{"formula": "Cu1 Ga1 Ge1 Te4", "sg": "I-4, tetragonal", "xc": "ML-r2SCAN and r2SCAN+rVV10", "ε(0)": 15.1}
{"formula": "Y3BiO6", "sg": "Ibca", "xc": "ML-r²SCAN", "ε(0)": 21.3}
{"formula": "Br1 O4 Pt1 V1", "sg": "C2/c, monoclinic", "xc": "ML-r²SCAN", "ε(0)": 12.6}
{"formula": "Al3 Ge1 Mg1 O5", "sg": "P21, monoclinic", "xc": "ML-r²SCAN", "ε(0)": 7.7}
{"formula": "Zn2NCl", "sg": "Pna21", "xc": "ML-r²SCAN", "ε(0)": 13.2}
{"formula": "Co4 Ge1 O14 Si1 Sr4", "sg": "P1, triclinic", "xc": "ML-r²SCAN", "ε(0)": 13.6}
{"formula": "Mo1 O6 Sr3", "sg": "P21/c, monoclinic", "xc": "ML-r²SCAN", "ε(0)": 25.7}
{"formula": "Ni2Ga2O5", "sg": "P21/m", "xc": "ML-r2SCAN+U and HSE06", "ε(0)": 9.6}